Surrogate-model predictions

ML-HSE predicts that a complex of carbon in an interstitial position and lithium in an interstitial position in m-HfO2 (remark: shallow levels aren't counted) has a charge-state transition level (2+/+) referenced to the VBM of 2.74 eV.